Estimated by a model fitted to DFT

Formula & Space group & Case & Functional & Remark & Result \\
\hline
fluorite CaF2 & - & complex of a Re-for-Ca substitution and a vanadium interstitial & estimated HSE06 & - & binding energy of the complex (positive means attraction) for Re_Ca^{2-} + vanadium_i^{-} -> (Re_Ca-vanadium_i)^{3-} 1.55 eV \\
TiO2 & P42/mnm & vanadium migration by the interstitial mechanism, rutile, charge +3 & ML-estimated r²SCAN & - & migration barrier 1.02 eV \\
zircon (ZrSiO4) & - & complex of a Te-for-O substitution and an Y-for-Zr substitution (Te_O–Y_Zr) & ML-estimated HSE06 & shallow levels aren't counted & double donor level (+/2+) above E_v 0.99 eV \\
beta-Ga2O3 & - & complex of a Ca-for-Ga substitution and a K interstitial (Ca_Ga–K_i) & surrogate HSE06 & - & binding energy of the complex (positive means attraction) for Ca_Ga^{0} + K_i^{+} -> (Ca_Ga-K_i)^{+} 0.34 eV \\
zinc-blende GaP & F-43m & Ru diffusing interstitially, charge state 0 & ML-r²SCAN & - & migration barrier 0.99 eV \\
w-AlN & - & complex of a Ca-for-Al substitution and an In-for-Al substitution (Ca_Al–In_Al) & ML-predicted HSE06 & - & binding energy of the complex (positive means attraction) for Ca_Al^{0} + In_Al^{0} -> (Ca_Al-In_Al)^{0} -0.05 eV \\
α-quartz SiO2 & - & complex of a Cu interstitial and a Na interstitial (Cu_i–Na_i) & surrogate HSE06 & shallow levels aren't counted & transition level (0/2+) above E_v 4.46 eV \\
rhombohedral AlLaO3 & R-3c & complex of a Li-for-Al substitution and a H interstitial (Li_Al–H_i) & estimated HSE06 & shallow levels aren't counted & transition level (3−/−) below E_c 0.49 eV \\
rock-salt MgO & - & complex of a Ca-for-Mg substitution and a Zn-for-Mg substitution (Ca_Mg–Zn_Mg) & ML-estimated HSE06 & shallow levels aren't counted & double donor level (+/2+) above E_v 0.09 eV \\
monoclinic HfO2 & P2_1/c & complex of a C-for-O substitution and a Ni-for-Hf substitution (C_O–Ni_Hf) & ML-predicted HSE06 & - & binding energy of the complex (positive means attraction) for C_O^{2-} + Ni_Hf^{3-} -> (C_O-Ni_Hf)^{5-} -1.11 eV \\
ZnTe & F-43m & Cr migration by the interstitial mechanism, zinc-blende, charge +3 & estimated HSE06 & - & migration barrier 1.17 eV \\
hexagonal BN & - & complex of a Ga-for-B substitution and a Ni interstitial (Ga_B–Ni_i) & ML-estimated HSE06 & shallow levels aren't counted & double acceptor level (2−/−) below E_c 0.33 eV \\